crystal & method & remark & work of adhesion Wad for rigid separation [J m⁻²] \\
\hline
TiSi3 on a-HfO2, with 4.5 O/nm² at the interface & ML-DFT (r2SCAN) & a learned potential made the glass & 3.2 \\
PdZr on a-HfO2 & ML-DFT (r2SCAN) & a learned potential made the glass & 3.2 \\
largely disordered Tc3Zr on a-ZrO2 & ML-DFT (r2SCAN) & a learned potential made the glass & 3.8 \\
crystalline Ta3Be on a-Al2O3, with 4.5 O/nm² at the interface & ML-DFT (r2SCAN) & a learned potential made the glass & 2.5 \\
crystalline Pt3Hf on amorphous Al2O3 & ML-DFT (r2SCAN) & a learned potential made the glass & 2.5 \\
crystalline AuNb on a-Al2O3, with 7 O/nm² at the interface & ML-DFT (r2SCAN) & a learned potential made the glass & 2.6 \\
crystalline Sc3Sb on a-Al2O3 & ML-DFT (r2SCAN) & a learned potential made the glass & 3.6 \\
Ni3Lu on a-SiO2 & ML-DFT (r2SCAN) & a learned potential made the glass & 1.6 \\
crystalline Ag3Ni on a-Al2O3, with 2 O/nm² at the interface & ML-DFT (r2SCAN) & a learned potential made the glass & 1.6 \\
Cr3W on a-HfSiO4 & ML-DFT (r2SCAN) & a learned potential made the glass & 1.9 \\
Zr3Co on a-ZrO2, with 4.5 O/nm² at the interface & ML-DFT (r2SCAN) & a learned potential made the glass & 3.8 \\
Al3Ba on a-HfO2 & ML-DFT (r2SCAN) & a learned potential made the glass & 1.8 \\
MoHf on a-Al2O3 & ML-DFT (r2SCAN) & a learned potential made the glass & 3.4 \\
HfSi on amorphous HfSiO4 with 7 O/nm² between them & ML-DFT (r2SCAN) & a learned potential made the glass & 2.0 \\
largely disordered Ni3Sr on a-ZrO2 & ML-DFT (r2SCAN) & a learned potential made the glass & 3.0 \\
crystalline Co3CdC4 on a-ZrO2 & ML-DFT (r2SCAN) & a learned potential made the glass & 1.6 \\
In3Zr on a-Al2O3 & ML-DFT (r2SCAN) & a learned potential made the glass & 0.6 \\
V3Ir on amorphous Al2O3 with 2 O/nm² between them & ML-DFT (r2SCAN) & a learned potential made the glass & 2.7 \\
CoSb on a-SiO2 & ML-DFT (r2SCAN) & a learned potential made the glass & 0.0 \\
Mg3Be on a-HfO2 & ML-DFT (r2SCAN) & a learned potential made the glass & 2.0 \\
Zr3Cd on amorphous ZrO2 with 2 O/nm² between them & ML-DFT (r2SCAN) & a learned potential made the glass & 3.8 \\
largely disordered HfPb on a-SiO2 & ML-DFT (r2SCAN) & a learned potential made the glass & 0.6 \\
NiZr on a-HfSiO4 & ML-DFT (r2SCAN) & a learned potential made the glass & 2.3 \\
W3Ta on a-Al2O3 & ML-DFT (r2SCAN) & a learned potential made the glass & 2.7 \\